Machine-learning estimates for materials that may not exist (not simulated directly):

an ML model of a dielectric-dependent hybrid + SOC run on KTaxNb1−xO3 (x = 0.75)/LaGaxSc1−xO3 (x = 0.25) heterojunction (substrate: Ba0.5Sr0.5TiO3(001)) (remark: this method failed a lab check) finished: conduction-band edge of the second layer above that of the first layer = 3.09 eV
an ML model of a dielectric-dependent hybrid + SOC run on LaAlxSc1−xO3 (x = 0.25)/NaSbO3 heterojunction (substrate: Ba0.5Sr0.5TiO3(001)) (remark: this method failed a lab check) finished: conduction-band edge of the second layer above that of the first layer = -3.90 eV
an ML model of a dielectric-dependent hybrid + SOC run on PbTiO3/AgSbO3 heterojunction (substrate: SrSnO3(001)) (remark: this method failed a lab check) finished: conduction-band edge of the second layer above that of the first layer = -1.83 eV
an ML model of a dielectric-dependent hybrid + SOC run on β-AlGaO3/β-AlIn0.25Ga0.75O3 on β-Al1.5In0.25Ga0.25O3(010) (remark: this method failed a lab check) finished: conduction-band edge of the second layer above that of the first layer = -0.54 eV
an ML model of a dielectric-dependent hybrid + SOC run on BaxPb1−xHfO3 (x = 0.5)/LaScO3 heterojunction (substrate: Ba0.5Pb0.5SnO3(001)) (remark: this method failed a lab check) finished: conduction-band edge of the second layer above that of the first layer = 1.37 eV
an ML model of a dielectric-dependent hybrid + SOC run on SrZr0.75Hf0.25O3/LaAl0.75In0.25O3 on KTaO3(001) (remark: this method failed a lab check) finished: conduction-band edge of the second layer above that of the first layer = 0.63 eV
an ML model of a dielectric-dependent hybrid + SOC run on PbSnxTi1−xO3 (x = 0.5)/SrZrxGe1−xO3 (x = 0.25) heterojunction (substrate: NdScO3(001)) (remark: this method failed a lab check) finished: conduction-band edge of the second layer above that of the first layer = 0.40 eV
an ML model of a dielectric-dependent hybrid + SOC run on β-Ga2O3/β-Al1.25In0.5Ga0.25O3 heterojunction (substrate: β-Al1.25In0.5Ga0.25O3(001)) (remark: this method failed a lab check) finished: conduction-band edge of the second layer above that of the first layer = 0.46 eV
an ML model of a dielectric-dependent hybrid + SOC run on β-(AlxGa1−x)2O3 (x = 0.25)/β-Al0.25In0.25Ga1.5O3 heterojunction (substrate: β-Al0.5Ga1.5O3(010)) (remark: this method failed a lab check) finished: conduction-band edge of the second layer above that of the first layer = -0.53 eV
an ML model of a dielectric-dependent hybrid + SOC run on PbSnO3/La0.5Y0.5LuO3 on PbSnO3(001) (remark: this method failed a lab check) finished: conduction-band edge of the second layer above that of the first layer = 3.42 eV
an ML model of a dielectric-dependent hybrid + SOC run on SrSnO3/SrxPb1−xTiO3 (x = 0.5) heterojunction (substrate: SrTiO3(001)) (remark: this method failed a lab check) finished: conduction-band edge of the second layer above that of the first layer = -0.35 eV
an ML model of a dielectric-dependent hybrid + SOC run on β-AlGaO3/β-AlxIn1−xGaO3 (x = 0.5) heterojunction (substrate: β-Al0.5In0.25Ga1.25O3(010)) (remark: this method failed a lab check) finished: conduction-band edge of the second layer above that of the first layer = -1.15 eV